Crystal; Symmetry; Case; Method; Remark; Result
Zr2N2Se; P63/mmc; As on Se's site, in the growth that favours it most; ML-r2SCAN with HSE06 band edges; further charges may be stable; formation energy with the Fermi level at midgap 0.41 eV
Mg2HgCdSe4; I-42m; Sr on Mg's site, in the growth that favours it most; ML-r2SCAN+rVV10 with HSE06 band edges; further charges may be stable; formation energy with the Fermi level at midgap 1.06 eV
indium aluminum arsenide (InAl₃As₄); P-43m; point defect Mg_{Al}; an ML model of the study of a defect (r2SCAN, against HSE06's band edges); further charges may be stable; defect formation energy for a midgap Fermi level, minimized over the allowed atomic chemical potentials 0.15 eV
BaZrO3; R-3c; Cl on O's site, in the growth that favours it most; ML-r2SCAN with HSE06 band edges; further charges may be stable; formation energy with the Fermi level at midgap 0.95 eV
SnAs (tin monoarsenide); C2/m; point defect Va_{Sn}, in the growth environment that most promotes this defect; ML-r2SCAN+rVV10 with HSE06 band edges; further charges may be stable; formation energy with the Fermi level at midgap 1.56 eV
Ag₂CdS₄Si; I-42m; point defect P_{S}; an ML model of the study of a defect (r2SCAN, against HSE06's band edges); further charges may be stable; defect formation energy for a midgap Fermi level, minimized over the allowed atomic chemical potentials 1.12 eV
magnesium indium tin arsenide (MgIn₂SnAs₄); I-42m; point defect Yb_{In}, in the growth environment that most promotes this defect; ML-r2SCAN+rVV10 with HSE06 band edges; further charges may be stable; formation energy with the Fermi level at midgap 1.90 eV
potassium gadolinium thallium fluoride (K₂GdTlF₆); P321; point defect La_{K}, in the growth environment that most promotes this defect; ML-r2SCAN with HSE06 band edges; further charges may be stable; formation energy with the Fermi level at midgap 1.09 eV